Output of a DFT surrogate (not simulated directly)

amorphous Al41N28H19C12 at 2.176 g/cm³ by ML-r2SCAN+rVV10 (remark: a learned potential made the glass) => elastic modulus 180 GPa
a-Se₀.₅₈As₀.₂₂Te₀.₂ by an ML model of a learned potential => mass density 4.60 g cm⁻³
K2YGaBr6 (space group R3) by ML-HSE => predicted Eg 4.16 eV
Ag₃PSe₄ (space group Pmn2₁), Ag diffusion via vacancies, ion charge: 1, path: the easiest by ML-HSE06 on a learned potential's paths => Em 0.30 eV
Hf₃Be₂Si₁₀O₂₈ (space group Pca2₁) by ML-HSE => ε∞ 2.47
F-43m TiPtGe(110) on P4mm BaTiO3(100) by ML-r2SCAN+rVV10 (remark: this method failed a lab check) => ideal work of separation (W_sep) 1.94 J/m2
Cd₂GeO₄ (space group Pbcn) by ML-r²SCAN => predicted Eg 1.56 eV
(210)-oriented Sc₄MgRh surface (space group F-43m) by ML-r²SCAN => WF 3.35 eV
Mg₄Ta₂O₉ (0001)/InNbO₄ (110) by ML-r2SCAN+rVV10 (remark: this method failed a lab check) => ideal work of separation (W_sep) 1.57 J/m2
Dy₂AlVO₆ (space group P2₁/c) by ML-r2SCAN+U => heat of formation -3.55 eV/atom
(0001)-oriented FeCoSi₂ surface (space group R3) by ML-RPBE => energy of hydrogen adsorption with the revised Perdew–Burke–Ernzerhof (RPBE) functional -0.16 eV
I in Au at 450 K by ML-r²SCAN => Gibbs free energy of grain boundary segregation -0.74 eV